Approximate values: calculated results with some random noise added.

The approximate HSE06 functional places the barrier to migration along the (0 0 1) plane for migration of the Pt interstitial in bulk 2H-MoS₂ (neutral charge state) (remark: r2SCAN's barrier changed by -0.10 eV from the smaller supercell to the larger, so it may not be converged in the cell's size) at about 0.79 eV.
Our approximate HSE06 estimate of the barrier to migration along the (0 0 1) plane for migration of the Cl interstitial in anatase O₂Ti (1- charge state) is about 0.7 eV.
For Ti-vacancy-assisted migration of Ti-site La in anatase O₂Ti (5- charge state), the migration barrier E_m in the [1 0 0] direction expected from approximate HSE06 is about 2.57 eV.
Next is migration of the Mn interstitial in ordered zinc-blende GeSi (1+ charge state, unpaired electrons: 4), where approximate r2SCAN puts the energy barrier for three-dimensional migration at about 1.04 eV.
Question: For O-vacancy-assisted migration of O-site S in monoclinic O₂Zr (2+ charge state), what is the barrier to migration along the (1 0 0) plane in approximate HSE06? Answer: about 2.23 eV.
This section concerns migration of the Li interstitial in hexagonal BN (1+ charge state), whose barrier to migration along the (0 0 1) plane in approximate HSE06 is 0.72 eV.
In the approximate r2SCAN description of migration of the Ni interstitial in zinc-blende GaSb (neutral charge state), the energy barrier for three-dimensional migration is about 0.2 eV.
Within approximate HSE06, the energy barrier for three-dimensional migration for migration of the Ar interstitial in zinc-blende AsB (neutral charge state) comes to 1.28 eV.
Within the approximate HSE06 approximation, the migration barrier E_m in the [0 0 1] direction for migration of the O interstitial in β-N₄Si₃ (neutral charge state) takes the value about 1.6 eV.
According to approximate HSE06, the energy barrier for three-dimensional migration for Ca migration by the interstitial mechanism in Y2O3 (Ia-3, bixbyite, charge +2) equals 1.35 eV.
The approximate r2SCAN value of the energy barrier for three-dimensional migration for S migration by the vacancy mechanism in SiC (F-43m, 3C, on Si's site, paired with a vacancy of Si, charge +1, unpaired electrons: 1) is about 5.63 eV.
The migration barrier E_m in the [0 1 0] direction that approximate HSE06 assigns to migration of the W interstitial in ordered crystalline GaInO₄Zn (6+ charge state) (remark: In r2SCAN a form with the displaced host atom further from the guest, or the host further rearranged, lies up to 2.0 eV below the lowest compact form) is about 1.7 eV.
[approximate HSE06] The migration barrier E_m in the [0 0 1] direction for Hf-vacancy-assisted migration of Hf-site W in monoclinic HfO₂ (2- charge state) (remark: The r2SCAN search in the smaller supercell gave a path whose top lies 0.2 eV above this path's highest saddle in that same cell) is about 3.80 eV.
Based on approximate HSE06, the energy barrier for three-dimensional migration for Zr migration by the vacancy mechanism in GaAs (F-43m, zinc-blende, on Ga's site, paired with a vacancy of Ga, charge -2) is estimated at about 2.22 eV.
Approximate HSE06 puts the migration barrier E_m in the [0 0 1] direction for Pd migration by the interstitial mechanism in HfSiO4 (I41/amd, zircon-type, charge +2) at 1.21 eV.
